Estimated by a model fitted to DFT

* Pm-3m TiTc(111) on R-3m NaYS2(0001): surrogate r²SCAN+rVV10 (remark: this method failed a lab check: work of separation) W_sep 0.88 J m-2
* NbAs(103) on a trigonal La₂O₃(0001) substrate: surrogate r²SCAN+rVV10 (remark: this method failed a lab check: work of separation) W_sep 1.39 J m-2
* Ti₉Se₂(010) on a TaN(101̄0) [P6̄2m] substrate: surrogate r²SCAN+rVV10 W_sep 3.4 J m-2
* Cu(111) bonded to TiAl-terminated Ti₃AlN(111): surrogate r²SCAN+rVV10 (remark: this method has passed no lab check, and failed one on pairs that react) W_sep 3.69 J m-2
* Cu₃Sn(021) on a TaIr₃(100) substrate: surrogate r²SCAN+rVV10 W_sep 3.78 J m-2
* TiN(001) on BaF2(110) (fluorite structure): surrogate r²SCAN+rVV10 (remark: this method failed a lab check: a work of adhesion's change between two substrates) W_sep 0.58 J m-2
* Cmcm ZrSi2(021) on Fddd TiSi2(111): surrogate r²SCAN+rVV10 W_sep 2.2 J m-2
* R-3m Sb(01-15) on I-42d SiO2(101): surrogate r²SCAN+rVV10 (remark: this method failed a lab check: work of separation) W_sep 1.13 J m-2
* Na(110) on a Pb₂ZrTiO₆(110) [perovskite (100)] substrate: surrogate r²SCAN+rVV10 (remark: this method failed a lab check: work of separation) W_sep 1.01 J m-2
* Zr₅Si₃(101̄0) on a MoSe₂(0001) substrate: surrogate r²SCAN+rVV10 (remark: this method failed a lab check: work of separation) W_sep 1.61 J m-2
* P21/c MoO2(10-1) on Pmn21 WTe2(001): surrogate r²SCAN+rVV10 W_sep 0.3 J m-2
* P6/mmm YbSi2(10-11) on Pna21 ZnCl2(100): surrogate r²SCAN+rVV10 (remark: this method failed a lab check: work of separation) W_sep 0.99 J m-2
* Tl(101̄0) on an Al₅C₃N(0001) substrate: surrogate r²SCAN+rVV10 (remark: this method failed a lab check: work of separation) W_sep 0.58 J m-2
* Na(110) bonded to La-terminated La₂SiO₅(010): surrogate r²SCAN+rVV10 (remark: this method failed a lab check: a work of adhesion's change between two substrates) W_sep 0.49 J m-2
* Os(0001) on a CaZn₂P₂(0001) substrate: surrogate r²SCAN+rVV10 (remark: this method failed a lab check: work of separation) W_sep 2.2 J m-2
* Gd₂BiO₂(001) on a Ta₂AlC(0001) substrate: surrogate r²SCAN+rVV10 W_sep 3.35 J m-2
* Rh(111) on a TiO₂(101) [P4₂/mnm] substrate: surrogate r²SCAN+rVV10 (remark: this method failed a lab check: work of separation) W_sep 1.64 J m-2
* Mo₅Si₃(100) on a Tb(101̄1) substrate: surrogate r²SCAN+rVV10 W_sep 3.52 J m-2
* Fm-3m HfN(100) on R-3m PdCoO2(01-15): surrogate r²SCAN+rVV10 W_sep 3.16 J m-2
* Y(0001) bonded to Mo-terminated Mo₃Si(110): surrogate r²SCAN+rVV10 (remark: this method has passed no lab check, and failed one on pairs that react) W_sep 3.48 J m-2
* GaP(100) on a BeTe(100) substrate: surrogate r²SCAN+rVV10 W_sep 1.5 J m-2
* BaCeO₃(001) on an InGaSb₂(100) [zincblende (110)] substrate: surrogate r²SCAN+rVV10 W_sep 1.12 J m-2
* hexagonal Co(0001) on a NbRh₃(100) substrate: surrogate r²SCAN+rVV10 W_sep 4.88 J m-2
* Ag(001) bonded to polar orthorhombic hafnia-structured ZrO₂(110): surrogate r²SCAN+rVV10 (remark: this method failed a lab check: a work of adhesion's change between two substrates) W_sep 0.92 J m-2
* LaScO₃(111) on a ZnV₂O₆(201) substrate: surrogate r²SCAN+rVV10 W_sep 1.86 J m-2
* C2/m Nb2Se(100) on P63mc GaN(10-10): surrogate r²SCAN+rVV10 (remark: this method failed a lab check: work of separation) W_sep 1.57 J m-2
* PtS(110) on a Ca₂ZnN₂(110) substrate: surrogate r²SCAN+rVV10 W_sep 1.16 J m-2
* P63/mmc Ti(0001) on P2/c InNbO4(110): surrogate r²SCAN+rVV10 (remark: this method failed a lab check: work of separation) W_sep 3.94 J m-2
* Ti(0001) on Mo2N(101) (anti-anatase structure): surrogate r²SCAN+rVV10 (remark: this method has passed no lab check, and failed one on pairs that react) W_sep 5.63 J m-2
* YSi(001) on a bcc W(110) substrate: surrogate r²SCAN+rVV10 W_sep 3.08 J m-2
* ThNi₂(101̄0) on a SrBi₂Ta₂O₉(100) substrate: surrogate r²SCAN+rVV10 (remark: this method failed a lab check: work of separation) W_sep 3.22 J m-2
* NiS(101̄1) on a MoSi₂(101) substrate: surrogate r²SCAN+rVV10 W_sep 2.37 J m-2